To the reader: each result here is what a machine-learned model estimates the named functional would give, not a calculation or measurement. Some random noise has been added.

ML-r2SCAN+rVV10 puts the relaxed separation work (lower of the values for leaving the impurity on the film or on the substrate) for MgO(001) (rock salt structure) covered first with F at 0.20 monolayer coverage and then with Al(001) (remark: this method failed a lab check: a work of adhesion's change between two substrates) at 0.6 J/m2.
In the case of Ni at an interstitial site at the boundary between Si(111) and a film of CoSi2 (fluorite type) (remark: an idealized interface), the best-site segregation energy from ML-r2SCAN is -1.34 eV.
If you need the solute segregation energy (energy with the dopant at its preferred interface site less that with it in the semiconductor) for Bi substituting for Si at the interface that Si(110) forms with Sn (remark: an idealized interface), ML-r2SCAN gives about -0.9 eV.
Based on ML-r2SCAN, the relaxed film-substrate work of separation for TiO2-ended BaTiO3(001) (cubic perovskite structure) covered first with N at a coverage of 1 ML and then with Nb(110) (remark: not checked against measurements) is estimated at about 0.8 J/m2.
When the nearest-neighbour configuration of the Pt interstitial and one Sc atom in place of a host Si atom in SiGe, ordered as zinc blende (the real alloy is random) is treated with ML-HSE06, the neutral-state binding energy is 1.9 eV.
The table lists the ML-r2SCAN relaxed work of separation (cost per unit area of detaching the film, with the impurity on the more favourable face) for the Rh(111)/Ta-ended TaN(0001) (tungsten carbide structure) interface with B at a coverage of 2/3 ML (remark: not checked against measurements) as 5.85 J/m².
Checked the ML-HSE06 pairwise binding energy for the In_Si substitutional defect and substitutional Zr on the Si site side by side in SiGe, ordered as zinc blende (the real alloy is random) (remark: all defects neutral) and got about 0.3 eV.
The neutral complex binding energy for the Pt-on-Ge substitution and a substitutional As atom on neighbouring sites in Ge (Fd-3m), according to ML-HSE06, is 1.3 eV.
Within the ML-r2SCAN approximation, the segregation energy (best interface site versus semiconductor bulk, negative values favour pile-up) for a single Ag interstitial located at the Si(111)/W5Si3 boundary (remark: an idealized interface) takes the value -2.03 eV.
Here the trap binding energy (last interstitial only, all species neutral, positive if trapped) for the N_i defect added to the vacancy-centred PV cluster in germanium is given by ML-HSE06 as 3.22 eV.
The ML-HSE06 pair dissociation energy (energy needed to split the neutral pair into isolated neutral defects) for the In-on-Be substitution directly beside a single Ca atom replacing Be in BeO is 0.4 eV.
Modelling the CrGe/Si(111) interface with an extra Nb atom between lattice sites (remark: an idealized interface) with ML-r2SCAN, one finds that the segregation energy per dopant atom is about -1.65 eV.
The table lists the ML-HSE06 neutral binding energy (referenced to the two isolated neutral defects, positive if pairing is favoured) for S on the O sublattice and one Pt atom in an interstitial position in adjacent positions in the β-Ga2O3 lattice as about -0.02 eV.
